All values below are estimates from a machine-learned model of what the named method would give, not calculations or measurements. Some random noise has been added.

Result for interstitial F next to interstitial Hf in zinc-blende ZnS (F-43m), surrogate DFT-HSE06 level, pair binding energy (neutral defects, positive means attraction): about 3.7 eV.
The surrogate DFT-HSE06 functional places the binding energy (positive if they attract) (between neutral defects) for the Ta$_\text{i}$–Li$_\text{i}$ pair in anatase (titanium dioxide) at about -0.1 eV.
Surrogate DFT-HSE06 predicts the binding energy (positive if they attract) (between neutral defects) for the (Co_i + Na_Mg) complex in B1 MgO to be about 4.70 eV.
The entry for substitutional selenium on the oxygen site adjacent to a molybdenum interstitial in tetragonal SrTiO₃ records the surrogate DFT-HSE06 binding energy (neutral pair from neutral constituents, energy cost of separating the pair) as 0.7 eV.
If surrogate DFT-HSE06 is used for Si on O's site next to interstitial Hf in hexagonal La2O3 (P-3m1), the resulting complex binding energy (> 0 is attractive) for neutral pair from neutral constituents is 3.06 eV.
In surrogate DFT-HSE06, the complex binding energy (isolated defects minus complex) for neutral defects associated with an O vacancy defect paired with a Zr self-interstitial in zircon (ZrSiO$_4$) is 2.64 eV.
If surrogate DFT-HSE06 is used for Sn on Hf's site next to interstitial Al in monoclinic HfO2 (P21/c), the resulting binding energy of the complex (neutral defects, > 0 is attractive) is 0.6 eV.
In the surrogate DFT-HSE06 description of a complex of an interstitial chlorine atom and aluminum on the tungsten site in 2H-WSe$_{2}$ (P6$_{3}$/mmc, hexagonal), the E$_{b}$ (energy released on pairing) for neutral defects is 0.92 eV.
With the surrogate DFT-HSE06 functional, the binding energy (positive if they attract) (between neutral defects) for the phosphorus–germanium complex (PZn–GeZn) in ZnTe (F-43m) works out to 0.37 eV.
For the pairing energy (positive = bound) for neutral pair from neutral constituents for the complex formed by a Mg substitutional on Al and a C substitutional on O in θ-Al$_2$O$_3$, the surrogate DFT-HSE06 value is 0.7 eV.
System: a single vanadium atom replacing Mo as a nearest neighbour of one zinc atom adsorbed on the sheet in 1L MoS2; functional: surrogate DFT-HSE06; binding energy (energy released when two neutral defects form a neutral pair): 1.7 eV.
Property: binding energy (positive if they attract) (between neutral defects); system: a pair made of a bismuth dopant on a tungsten site and interstitial scandium in 2H-tungsten diselenide; surrogate DFT-HSE06 value: about 1.7 eV.
